Formula & Space group & Theory & Ideal solar conversion efficiency of a 0.5 micron thick PV cell without phonon-assisted absorption [%] \\
\hline
RbPaO3 & R-3 & ML-r2SCAN+rVV10 shifted to the HSE06 gap & 0.0 \\
Ba8Ca2Te4Pb3O9 & Immm & ML-r2SCAN shifted to the HSE06 gap + SOC & 21.7 \\
C2H3CuO2 & P21/m & ML-r2SCAN+rVV10 shifted to the HSE06 gap & 2.3 \\
CaO2 & Pnma & ML-r2SCAN shifted to the HSE06 gap & 0.2 \\
HgZnTe2 & Ibam & ML-r2SCAN+rVV10 shifted to the HSE06 gap & 26.4 \\
BiWSbO6 & Pca21 & ML-r2SCAN shifted to the HSE06 gap & 0.8 \\
FeSb2Br8 & P-1 & ML-r2SCAN+U+rVV10 shifted to the HSE06 gap & 3.5 \\
Rb2RaSrPuHfS7 & P-1 & ML-r2SCAN+rVV10 shifted to the HSE06 gap & 23.5 \\
NaKHgO2 & I4mm & ML-r2SCAN shifted to the HSE06 gap & 0.3 \\
Rb2CaPuSe4 & P2/m & ML-r2SCAN+rVV10 shifted to the HSE06 gap & 23.7 \\
K3V5O14 & P-1 & ML-r2SCAN shifted to the HSE06 gap & 0.7 \\
Mg9O2F14 & P-3 & ML-r2SCAN shifted to the HSE06 gap & 0.0 \\
Rb3TaTeSe3 & R3m & ML-r2SCAN+rVV10 shifted to the HSE06 gap & 7.1 \\
SiAs4Se8 & C222 & ML-r2SCAN+rVV10 shifted to the HSE06 gap & 21.5 \\
C6H6N2OS2 & P21 & ML-r2SCAN shifted to the HSE06 gap & 6.2 \\
C18H17IO3 & P21 & ML-r2SCAN shifted to the HSE06 gap & 0.2 \\
C6H18Cl4N2Pd & P-1 & ML-r2SCAN+rVV10 shifted to the HSE06 gap & 2.2 \\
Ba3Mg9Al4S16F4 & P422 & ML-r2SCAN shifted to the HSE06 gap & 0.0 \\
Tl2MgI4 & P21 & ML-r2SCAN shifted to the HSE06 gap + SOC & 1.6 \\
KCuBiF6 & P3 & ML-r2SCAN+U shifted to the HSE06 gap & 0.1 \\
RbK2RhH6 & Fm-3m & ML-r2SCAN shifted to the HSE06 gap & 0.0 \\
PaAl2ScO6 & R3 & ML-r2SCAN+U shifted to the HSE06 gap & 23.4 \\
GdSrO3 & Pc & ML-r2SCAN+U shifted to the HSE06 gap & 0.1 \\
Dy(IO3)3·2H2O & P-1 & ML-r2SCAN+rVV10 shifted to the HSE06 gap & 0.0 \\